Surrogate-model predictions for materials that may not exist

Ca2Fe3O3Se2 [P2_1/m] was studied in ML-r2SCAN, where its vibrational free energy (1000 K) equals -329 meV/atom.